# Surrogate-model predictions for materials that may not exist (not first-principles results)

Within ML-r²SCAN, silicon aluminum oxide glass (Si0.59Al0.41O1.795) (remark: a learned potential made the glass) is found to have an energy of formation per atom of -2.97 eV atom⁻¹.
The (110) surface of Li6CaCl8 (space group Fm-3m, cubic) was studied in ML-r2SCAN+rVV10, where its specific surface energy equals 0.36 J/m^2.
Within ML-r²SCAN, Al31WO48 (space group R3, rhombohedral) is found to have an ε_inf of 3.25.
Within ML-HSE06 with spin–orbit coupling, the interface of Ga0.625In0.375N with Mg0.375Cd0.25Zn0.375O, strained to GaN (10−10) (remark: this method failed a lab check) is found to have a VBO (In0.375Ga0.625N relative to Mg0.375Cd0.25Zn0.375O) of 0.55 eV.
Sc(NH3)2Cl3 (space group P-1, triclinic) was studied in ML-r2SCAN+rVV10, where its hole effective mass mh* equals 3.4 mₑ.
Within ML-r2SCAN+rVV10, hexagonal BaAgSb(11-20) on X1-La2SiO5(010) (remark: this method failed a lab check) is found to have an ideal work of separation of 0.80 J/m^2.
Ca2ScWO6 (space group P21/c, monoclinic) was studied in ML-r2SCAN+U, where its me* equals 1.13 mₑ.
Zr28.5Bi6Ba5.6O35.9N23.9 glass was studied in ML-r2SCAN+rVV10 (remark: a learned potential made the glass), where its mass density equals 5.89 g/cm³.
The (010) surface of Cd2TiGeN4 (space group Pc, monoclinic) was studied in ML-r²SCAN, where its IP equals 5.03 eV.
RbGaS2 (space group I-42d, tetragonal) was studied in ML-GW (G₀W₀@HSE06), where its estimated bandgap energy equals 4.89 eV.
Within ML-r2SCAN+rVV10 with HSE06 band edges, wolframite InNbO4(010) contacted by CsCl-type ThTe(100) (remark: this method failed a lab check) is found to have an n-SBH of 0.53 eV.
rock salt-type LiCl(001) with a Bi(0001) overlayer was studied in ML-r2SCAN+rVV10 (remark: this method failed a lab check), where its ideal work of separation equals 0.20 J/m^2.